Output of a DFT surrogate for known or invented materials

According to ML-r²SCAN, the LuV/a-Al2O3 interface (remark: a learned potential made the glass; this method failed a lab check) has a gate electrode EWF of 3.34 eV.
According to ML-r2SCAN+rVV10, a-P38Se62 (remark: a learned potential made the glass) has a density of 3.71 g cm⁻³.
According to ML-HSE06, a-Ge44S43Te13 (remark: a learned potential made the glass) has a predicted E_gap (excl. tail states) of 1.94 eV.
According to ML-r²SCAN, amorphous SiO2/HfO2 with a mixed-oxide dipole layer (75% Ho, 25% Ge) (remark: a learned potential made the glass; this method failed a lab check; the HfO2 is largely crystalline) has a Vt shift of -0.285 V.